Estimates for ideal, clean interfaces

| Formula | Functional | Remark | Result |
|---|---|---|---|
| Ru (10-11) grown on Ru5Si3 (010) | estimated r2SCAN+rVV10 | - | work of separation per unit area 4.87 J/m² |
| V3Ge (111) grown on Os (0001) | estimated r2SCAN+rVV10 | - | work of separation per unit area 5.28 J/m² |
| Pnnm CrB4(101) on P63/mmc CuAlO2(10-10) | estimated r2SCAN+rVV10 | this method failed a lab check: work of separation | work of separation per unit area 1.13 J/m² |
| NbGe2 (0001) grown on TiSi (001) | estimated r2SCAN+rVV10 | - | work of separation per unit area 2.83 J/m² |
| PtCoO2 (0001) grown on SrMg2Bi2 (0001) | estimated r2SCAN+rVV10 | this method failed a lab check: work of separation | work of separation per unit area 3.07 J/m² |
| W5Si3 (101) grown on Pd2Si (11-21) | estimated r2SCAN+rVV10 | - | work of separation per unit area 3.8 J/m² |
| Ba2Nb5O9 (001) grown on ZnIn2Te4 (100) | estimated r2SCAN+rVV10 | this method failed a lab check: work of separation | work of separation per unit area 0.93 J/m² |
| LaB6 (111) grown on Nb2GaC (0001) | estimated r2SCAN+rVV10 | - | work of separation per unit area 3.34 J/m² |
| Cmce CoGe2(201) on Pm-3m LaMg(110) | estimated r2SCAN+rVV10 | - | work of separation per unit area 2.63 J/m² |
| Co2MnGa (110) grown on TaNi2 (001) | estimated r2SCAN+rVV10 | - | work of separation per unit area 4.34 J/m² |
| Fe3Al (100) grown on Ti2AlN (0001) | estimated r2SCAN+rVV10 | - | work of separation per unit area 4.25 J/m² |
| Pd2Si (10−11) (Fe2P type)/Li (110) interface | estimated r2SCAN+rVV10 | this method has passed no lab check, and failed one on pairs that react | interface separation energy 2.3 J/m² |